Calculated results with some random noise added

approximate r2SCAN gives the F interstitial in the +1 charge state in diamond (remark: The program warned of excitonic_instability at the lowest form or on the highest hop, so an electronic state may not be the lowest; At the highest saddle the closed shell isn't the lowest electronic state; If the spin changes on the way, to 2 unpaired electrons, the barrier in HSE06 could be as low as 4.49 eV) a hopping barrier for long-range diffusion (in all three dimensions) of 4.3 eV.